Calculated results with some random noise added

baddeleyite-type HfO₂, lutetium replacing hafnium paired with silicon replacing hafnium by approximate DFT-HSE06 (remark: the host may rearrange around Lu_Hf–Si_Hf(+1)) → (+/0) donor level above the valence band 0.32 eV